Estimated by a model fitted to DFT

| formula | space group | system | theory | remark | result |
|---|---|---|---|---|---|
| α-quartz SiO2 | - | complex of Nb on the Si site and a K atom at an interstitial site | surrogate HSE06 | shallow levels aren't counted | +1/0 level relative to the VBM 4.72 eV |
| 3C-GaP | - | complex of the Si_Ga substitutional defect and In occupying one Ga site at nearest-neighbour separation | surrogate HSE06 | - | binding energy (positive if they attract) (between neutral defects) 0.05 eV |
| ZnTe | F-43m | interstitial Se, q = +2, zinc-blende | estimated r2SCAN | - | rate-limiting migration barrier 0.72 eV |
| germanium | - | W atom at an interstitial site in charge state +3 | ML-predicted r2SCAN | - | migration enthalpy 1.48 eV |
| wurtzite ZnO | - | complex of Ge on the Zn site and N at an O site | ML-predicted HSE06 | - | defect-pair binding energy for Ge_Zn(+2) + N_O(-1) → Ge_Zn–N_O(+1) 1.9 eV |
| GaN | P63mc | W in interstitial configuration in charge state 0, wurtzite | ML-estimated r2SCAN | - | migration barrier 1.58 eV |
| cubic BAs | - | nearest-neighbour configuration of interstitial Cl and Mn on the B sublattice | estimated HSE06 | - | binding energy of the complex formed via Mn_B(0) + Cl_i(+1) → Mn_B–Cl_i(+1) 0.64 eV |
| 2H-WSe2 | - | Sr on W's site next to Ti on W's site | estimated HSE06 | - | stabilization energy of the pair in Sr_W(-1) + Ti_W(-2) → Sr_W–Ti_W(-3) -0.21 eV |
| hexagonal La2O3 | - | La_i defect directly beside In substituting for La | surrogate HSE06 | shallow levels aren't counted | location of ε(+3/+1) above the valence band edge 3.99 eV |
| theta-Al2O3 | - | Si on Al's site next to interstitial Cr | ML-HSE06 | - | pair binding energy (Si_Al(+1) + Cr_i(+3) → Si_Al–Cr_i(+4)) -1.35 eV |
| baddeleyite (ZrO2) | - | complex of the O vacancy and a vacant O site | ML-predicted HSE06 | shallow levels aren't counted | 0/-1 ionization level above the VBM 4.79 eV |
| SnO2 | - | interstitially diffusing Ta with charge +2, rutile | ML-predicted r2SCAN | - | rate-limiting migration barrier 1.35 eV |
| sinoite (Si2N2O) | - | nearest-neighbour configuration of Li at an interstitial site and the C-on-O substitution | ML-estimated HSE06 | - | binding energy (attraction positive) for C_O(-2) + Li_i(+1) → C_O–Li_i(-1) 2.59 eV |
| monoclinic HfO2 | - | complex of a K_i interstitial and a Mn interstitial | surrogate HSE06 | shallow levels aren't counted | +1/0 charge-state transition energy above the VBM 4.09 eV |
| 4H-SiC | - | N at an interstitial site immediately neighbouring Te substituting for Si | ML-predicted HSE06 | - | binding energy in the neutral charge state 1.22 eV |
| β-Si3N4 | - | Mg on Si's site next to Na on Si's site | surrogate HSE06 | - | binding energy evaluated at the conduction band's bottom -2.48 eV |
| crystalline InGaZnO4, with Ga and Zn ordered in rows | - | Ti_i in charge state +2 | ML-estimated r2SCAN | - | long-range migration barrier 1.18 eV |
| zinc-blende InP | - | Te_P with a neighbouring V_P in charge state -2 | ML-predicted r2SCAN | - | diffusion barrier 2.75 eV |
| diamond | - | +1 state of diffusing As interstitials | surrogate r2SCAN | - | migration barrier 4.59 eV |
| zinc-blende AlAs | F-43m | complex of Sc substituting for Al and a single Cu interstitial at nearest-neighbour separation | ML-HSE06 | - | pair binding energy at total charge +1 0.22 eV |
| HfZrO4 | Pc | complex of Zn substituting for Hf and W at a site normally held by Hf at nearest-neighbour separation, an ordered alloy | estimated HSE06 | shallow levels aren't counted | location of ε(-2/-3) above the valence band edge 4.98 eV |
| MgO | Fm-3m | Sn migration by the interstitial mechanism, rock-salt, charge 0 | ML-estimated r2SCAN | - | migration energy 0.65 eV |
| wurtzite AlN | P63mc | Ag on Al's site next to C on N's site | ML-predicted HSE06 | - | binding energy (positive if they attract) (Ag_Al(+1) + C_N(+4) → Ag_Al–C_N(+5)) 4.27 eV |
| cubic Y2O3 | Ia-3 | first-neighbour pair formed by the Hf_Y substitutional defect and the Cu_i defect | surrogate HSE06 | - | charge-conserving binding energy for Hf_Y(+1) + Cu_i(+1) → Hf_Y–Cu_i(+2) -0.01 eV |
| HfSiO4 | I41/amd | vacancy-mediated Se diffusion, zircon-type, on O's site, paired with a vacancy of O, charge +2 | estimated HSE06 | - | migration barrier 3.06 eV |
| h-BN | P63/mmc | carbon substituting for boron next to titanium at a boron site | surrogate HSE06 | - | binding energy (positive if they attract) (Fermi level at the valence band's top) -0.61 eV |
| silicon | - | W_Si-C_i complex | ML-HSE06 | shallow levels aren't counted | CBM-referenced depth of ε(+2/+1) 1.13 eV |
| zinc-blende GaAs | F-43m | nearest-neighbour pair of the Mg_Ga substitutional defect and Cu occupying one Ga site | estimated HSE06 | - | binding energy of the complex formed via Cu_Ga(-1) + Mg_Ga(-1) → Cu_Ga–Mg_Ga(-2) -0.18 eV |
| YF3 | Pnma | interstitial W diffusion, orthorhombic, charge +6 | estimated r2SCAN | - | migration barrier 2.65 eV |
| monoclinic Ga2O3 | - | complex of Li on the Ga sublattice and O on the Ga sublattice at nearest-neighbour separation | ML-predicted HSE06 | shallow levels aren't counted | energy of the +2/+1 transition below the conduction band bottom 3.33 eV |
| rhombohedral perovskite LaAlO3 | - | Ag_La-S_O pair | surrogate HSE06 | shallow levels aren't counted | transition level above valence band (+2/0) 1.63 eV |
| bulk 2H-WS2 | - | silver replacing a tungsten atom next to substitutional sodium on the tungsten sublattice | ML-estimated HSE06 | - | pair binding energy (Ag_W(0) + Na_W(-1) → Ag_W–Na_W(-1)) 1.39 eV |